# Predictions of a model fitted to DFT for materials that may not exist

crystal; space group; case; functional; remark; ionization energy [eV]
GaAlO3 (100); Pna2_1, #33; from the bulk band edges; ML-DFT-r2SCAN; -; 7.68
KMnI3 (210); Pm-3m, #221; from the bulk band edges; ML-r2SCAN+U; -; 6.19
K2MgMn2CrO8; Pnma; (001) surface, from the bulk band edges; ML-DFT-HSE06; -; 5.69
Li3LaAsN3 (0001); R-3, #148; from the bulk band edges; ML-DFT-r2SCAN; -; 3.13
MgSi2B6 (0001); R3m, #160; from the bulk band edges; ML-DFT-HSE06; -; 5.28
Be3HgS4 (100); Pmn2_1, #31; from the bulk band edges; ML-DFT-HSE06; -; 6.64
H2Si2C2O (10-10); P-3m1, #164; from the bulk band edges; ML-DFT-r2SCAN; -; 5.64
BiSc2OsO8; Cmmm; (010) surface, from the bulk band edges; ML-DFT-HSE06; -; 7.41
Ca3SiBr2 (013); Fddd, #70; from the bulk band edges; ML-DFT-HSE06; -; 3.39
holmium orthovanadate (100); Cmcm, #63; from the bulk band edges; ML-DFT-r2SCAN; 4f levels left out; 8.05
bismuth indate (001); C2/m, #12; from the bulk band edges; ML-DFT-HSE06; -; 6.23
Li5CaErOF8 (33-1); C2/c, #15; from the bulk band edges; ML-DFT-HSE06; 4f levels left out; 6.85
PSbSe3 (011); Pnma, #62; from the bulk band edges; ML-DFT-HSE06; -; 5.31
Ag2ZnSiSe2S2 (001); C2, #5; from the bulk band edges; ML-DFT-HSE06; -; 5.84
BaVO2(PO4); P2_1/c, #14; (011) surface, from the bulk band edges; ML-DFT-r2SCAN; -; 7.24
Sr2LuRuO6; P21/c; (100) surface, from the bulk band edges; ML-DFT-r2SCAN; -; 5.41